Estimated by a model fitted to DFT

crystal, theory, remark, separation work [J m-2]
MoSi2 (101)/Si3Ge (210) [diamond structure (310)] interface, ML-estimated r2SCAN+rVV10, this method failed a lab check: work of separation, 2.44
NbPd3 (001)/InP (100) interface, ML-estimated r2SCAN+rVV10, this method failed a lab check: work of separation, 3.27